Estimated by a model fitted to DFT

With ML-r2SCAN+rVV10, we obtain for cubic FeCo(110) on an orthorhombic PdGe(111) substrate a W$_{sep}$ of 3.45 J/m².

Calculations on the Ni(111)/B-terminated VB$_{2}$(0001) interface with ML-r2SCAN+rVV10 (remark: this method has passed no lab check, and failed one on pairs that react) yield a W$_{sep}$ of 4.89 J/m².

With ML-r2SCAN+rVV10, we obtain for tetragonal LaSF(001) on a cubic RbAu(100) substrate a W$_{sep}$ of 0.66 J/m².

With ML-r2SCAN+rVV10, we obtain for cubic Mo(110) on a hexagonal LaGa$_{2}$(10$\bar{1}$2) substrate a W$_{sep}$ of 2.99 J/m².

With ML-r2SCAN+rVV10, we obtain for cubic Co$_{2}$MnSn(100) on a rhombohedral Ni$_{3}$S$_{2}$(10$\bar{1}$1) substrate a W$_{sep}$ of 3.11 J/m².

Calculations on cubic LaRh$_{2}$(100) on a cubic Fe$_{4}$N(100) substrate with ML-r2SCAN+rVV10 yield a W$_{sep}$ of 4.08 J/m².

With ML-r2SCAN+rVV10, we obtain for Fm-3m TiC(100) on I-42m Cu2CdSiTe4(001) (remark: this method failed a lab check: work of separation) a W$_{sep}$ of 1.04 J/m².

Calculations on I4/mmm Sm2O2Te(101) on R-3m NaN3(01-12) with ML-r2SCAN+rVV10 yield a W$_{sep}$ of 0.6 J/m².